- Hf₃Ge₂As₄ [Pnma, #62]: ML-r2SCAN+rVV10 plasma energy ħω_p 2.48 eV